Approximate values from a learned model

When ZrSi (010) on AlN (0001)A is calculated with ML-r2SCAN+rVV10 (remark: this method failed a lab check), the work of interfacial separation is 2.91 J/m².